These calculated values have been blurred a little, so none is exact

formula & symmetry & case & method & result \\
\hline
ordered Hf$_{0.5}$Zr$_{0.5}$O$_2$ & Pc & pair made of a strontium substitutional on hafnium and a tantalum substitutional on hafnium (Sr$_{\mathrm{Hf}}$–Ta$_{\mathrm{Hf}}$), an ordered alloy & approximate HSE06 & (2-/3-) level relative to the valence band maximum 6 eV \\
monoclinic HfO$_2$ & - & pair made of a carbon substitutional on oxygen and a lutetium substitutional on hafnium (C$_{\mathrm{O}}$–Lu$_{\mathrm{Hf}}$) & approximate HSE06 & (0/3-) level relative to the valence band maximum 3.65 eV \\
theta-Al$_2$O$_3$ & - & pair made of a nitrogen substitutional on oxygen and a vacancy on the oxygen sublattice (N$_{\mathrm{O}}$–V$_{\mathrm{O}}$) & approximate HSE06 & (+/-) level relative to the valence band maximum 4.01 eV \\
α-quartz SiO$_2$ & P3$_2$21 & carbon substitutional on oxygen (C$_{\mathrm{O}}$) & approximate HSE06 & (0/-) level relative to the valence band maximum 4.99 eV \\
zircon-type HfSiO$_4$ & - & pair made of a phosphorus substitutional on silicon and a vacancy on the oxygen sublattice (P$_{\mathrm{Si}}$–V$_{\mathrm{O}}$) & approximate HSE06 & (+/-) level relative to the valence band maximum 5.69 eV \\
m-ZrO$_2$ & - & pair made of an aluminum substitutional on zirconium and a carbon substitutional on oxygen (Al$_{\mathrm{Zr}}$–C$_{\mathrm{O}}$) & approximate HSE06 & (2+/+) level relative to the valence band maximum 3.61 eV \\
GaN & - & pair made of a calcium substitutional on gallium and an iron substitutional on gallium (Ca$_{\mathrm{Ga}}$–Fe$_{\mathrm{Ga}}$) & approximate HSE06 & (0/-) level relative to the valence band maximum 0.42 eV \\
4H-SiC & P63mc & vacancy of C next to a vacancy of C & approximate HSE06 & (3+/2+) level relative to the valence band maximum 0.62 eV \\